# Values estimated by a neural network for materials that may not exist (not simulated directly)

Q: What does ML-r²SCAN give for a (112)-oriented CrCoAl₅ surface (P4/mmm, no. 123)?
A: The adsorption energy of CO calculated with the r²SCAN functional is -1.87 eV.

Task: estimate the ML-r²SCAN result for a (112)-oriented YAg₂Fe₂ surface (I4/mmm, no. 139).
Answer: adsorption energy of NH₃ calculated with the r²SCAN functional -0.99 eV

Q: What does an ML model of the study of adsorption in HSE06 (starting from r²SCAN+rVV10's structures) give for the (111) surface of SrIr2 (Fd-3m)?
A: The energy of adsorption of CO from the Heyd–Scuseria–Ernzerhof (HSE06) functional is -3.12 eV.

Q: What does ML-RPBE give for a (0001)-oriented CaYGe₈Ti₃N₇ surface (R3m, no. 160)?
A: The RPBE adsorption energy of N is 0.86 eV.

Task: estimate the ML-r²SCAN result for a (104)-oriented Ti₂VPt₅ surface (P4/mmm, no. 123).
Answer: ΔE_N* (r2SCAN) -1.31 eV

Q: What does an ML model of the study of adsorption in HSE06+D4 (starting from r²SCAN+rVV10's structures) give for the (100) surface of BaSrAgSb (F-43m)?
A: The adsorption energy of sulfur from HSE06 with the D4 dispersion correction is -2.10 eV.

Q: What does an ML model of the study of adsorption in HSE06+D4 (starting from r²SCAN's structures) give for a (001)-oriented NbNi₁₂Sb₃ surface (Pmm2, no. 25)?
A: The adsorption energy of nitrogen from HSE06 with the D4 dispersion correction is -0.30 eV.

Task: estimate the ML-RPBE result for a (0001)-oriented MoOsGe surface (P3₂12, no. 153).
Answer: RPBE adsorption energy of H -0.46 eV

Q: What does ML-r²SCAN give for the (331) surface of MgY2O4 (Fd-3m)?
A: The ΔE_H* (r2SCAN) is 0.04 eV.

Task: estimate the ML model of the study of adsorption in HSE06 (starting from r²SCAN's structures) result for a (001)-oriented Fe₂Al₂N surface (P4̄m2, no. 115).
Answer: adsorption energy E_ads of H at the HSE06 level -0.26 eV

Task: estimate the ML-RPBE result for a (010)-oriented La₂NiZrO₆ surface (P2₁/c, no. 14).
Answer: E_ads of CH₃ (RPBE) 0.88 eV

Q: What does ML-RPBE give for a (112̄2)-oriented ordered V₃CoAs₂.₂₅P₀.₇₅ surface (P31m, no. 157)?
A: The RPBE adsorption energy of H is -0.61 eV.

Q: What does ML-RPBE give for a (0001)-oriented Hf₂CSe MAX phase surface?
A: The RPBE adsorption energy of H is -1.07 eV.

Q: What does ML-RPBE give for a (010)-oriented TiNbS₃ surface (Cmcm, no. 63)?
A: The E_ads of OOH (RPBE) is 3.07 eV.

Task: estimate the ML-r²SCAN result for a (101̄0)-oriented Ra₈Nb₇O₂₄ surface (P3m1, no. 156).
Answer: ΔE_H* (r2SCAN) -0.76 eV

Task: estimate the ML-BEEF-vdW, on RPBE's structures result for a (101̄)-oriented Nb₂TaC₂ surface (C2/c, no. 15).
Answer: E_ads of CO (BEEF-vdW) -3.05 eV

Q: What does ML-r²SCAN give for a (100)-oriented Pd₁₆Te₇ surface (I4̄3m, no. 217)?
A: The ΔE_O* (r2SCAN) is 1.80 eV.

Task: estimate the ML model of the study of adsorption in HSE06 (starting from r²SCAN's structures) result for a (110)-oriented Al₁₂GeO₂₀ surface (I23, no. 197).
Answer: adsorption energy E_ads of H at the HSE06 level 0.08 eV

Q: What does ML-RPBE give for the (101) surface of WSb2O6 (Fmm2)?
A: The RPBE adsorption energy of C is 4.47 eV.

Q: What does ML-BEEF-vdW, on RPBE's structures give for a (11̄1)-oriented CrMo₅As₄P₄ surface (P1, no. 1)?
A: The E_ads of CH₃ (BEEF-vdW) is 0.33 eV.

Task: estimate the ML-RPBE result for the (110) surface of NiGaGeAl (F-43m).
Answer: RPBE adsorption energy of N 0.18 eV

Q: What does an ML model of the study of adsorption in HSE06 (starting from r²SCAN's structures) give for a (101)-oriented Hf₂TiN₃ surface (I4/mmm, no. 139)?
A: The adsorption energy E_ads of H at the HSE06 level is -1.07 eV.

Task: estimate the ML-r²SCAN result for a (100)-oriented surface of michenerite (PdBiTe).
Answer: ΔE_O* (r2SCAN) 1.53 eV

Task: estimate the ML-r²SCAN result for a (001)-oriented GeMn surface (P4/mmm, no. 123).
Answer: ΔE_H* (r2SCAN) -0.34 eV

Q: What does an ML model of the study of adsorption in HSE06 (starting from r²SCAN's structures) give for a (0001)-oriented RbTa₁₄Si₁₄N₃₅ surface (P3̄, no. 147)?
A: The energy of adsorption of H₂O from the Heyd–Scuseria–Ernzerhof (HSE06) functional is -0.57 eV.

Q: What does ML-r²SCAN give for a (100)-oriented TiNbCo₂Pd₄ surface (P4/mmm, no. 123)?
A: The ΔE_H* (r2SCAN) is -0.74 eV.

Task: estimate the ML-RPBE result for a (101̄)-oriented W₂TaC₂ surface (C2/c, no. 15).
Answer: E_ads of CO (RPBE) -1.83 eV

Task: estimate the ML model of the study of adsorption in HSE06 (starting from r²SCAN's structures) result for the (001) surface of Mo5B3 (I4/mcm).
Answer: adsorption energy E_ads of H at the HSE06 level -0.94 eV

Task: estimate the ML model of the study of adsorption in HSE06+D4 (starting from r²SCAN's structures) result for a (110)-oriented RbPd₄Ge₄ surface (I4/m, no. 87).
Answer: energy of adsorption of CO from the D4-corrected HSE06 hybrid functional -1.03 eV

Task: estimate the ML-RPBE result for a (210)-oriented Y₂Mg₄Co₃Si₃ surface (Pmn2₁, no. 31).
Answer: E_ads of CH₃ (RPBE) 0.25 eV

Task: estimate the ML-BEEF-vdW, on RPBE's structures result for a (201)-oriented Gd₃ZrN₄ surface (Cmmm, no. 65).
Answer: O adsorption energy (BEEF-vdW) -0.74 eV

Task: estimate the ML model of the study of adsorption in HSE06 (starting from r²SCAN's structures) result for a (011)-oriented Mn₂Se₃ surface (Pmmn, no. 59).
Answer: adsorption energy E_ads of O at the HSE06 level 1.69 eV